ML estimates for known or invented materials (not calculations)

a MgNb2Si2(100) slab (P4/mbm) was studied in ML-r2SCAN meta-GGA, where its r2SCAN-calculated adsorption energy E_ads for CH3 equals -0.2 eV.

the Ti3C2Cl2–GaTe monolayer interface was studied in ML-r2SCAN+rVV10, where its unrelaxed work of separation W_sep equals 0.2 J/m2.

Within ML-r2SCAN meta-GGA, Pb2YBiO6 (C2/c) is found to have a κL (avg., isotopically pure, 300 K, r2SCAN-BTE) of 1.5 W/mK.

Ag2ScGaTe4 (I-4) was studied in ML-HSE06 hybrid DFT, where its estimated VBM–CBM gap equals 1.9 eV.

MgV4O10 (Amm2) (evaluated at temperature T = 300 K) was studied in ML-r2SCAN+U, where its kL (no isotope scattering) equals 3.2 W/mK.

Y in dilute solid solution in niobium was studied in ML-r2SCAN meta-GGA, where its dissolution energy from the elemental solute equals 1.5 eV.

Within ML-HSE06 + SOC, the Al0.6875Ga0.3125P/GaAs0.8125P0.1875 interface (substrate: GaAs(001)) (remark: this method failed a lab check) is found to have a valence band step from GaAs0.8125P0.1875 to Al0.6875Ga0.3125P of -0.7 eV.

ZnSnAs2(101) contacted by WSi2(110), lattice match 2 was studied in ML-r2SCAN+rVV10 with HSE06 band edges (remark: this method failed a lab check), where its electron Schottky barrier equals 0.4 eV.

SrCeH6 (P-1) was studied in ML-r2SCAN meta-GGA, where its shear modulus equals 33 GPa.

Within ML-DD-RSH-CAM, a missing arsenic atom (VAs) in SrZn2(AsO4)2 (P2_1/c) (remark: further charges may be stable) is found to have a transition level ε(−/0) measured from the VBM of 4.7 eV.

Within ML-r2SCAN meta-GGA, a TmRhSn(21-30) slab (P-62m) is found to have a workfunction of 3.8 eV.

Within ML-r2SCAN meta-GGA, amorphous Ti72Y19Mo9 oxide (remark: a learned potential made the glass) is found to have a static k value of 28.